Output of a DFT surrogate for possibly hypothetical materials (not first-principles results):

Migration of the Tl interstitial in GaTl$_3$La$_2$Sb$_9$ in P$\bar{4}$3m, #215 (ion charge: 3, path: the easiest) was studied in ML-r2SCAN+rVV10 on a learned potential's paths, where its diffusion barrier equals 0.36 eV.